Estimates, from a fitted model

Q: What is the ML-estimated melting point of Gd26Ru8Rh9?
A: 1200 kelvin.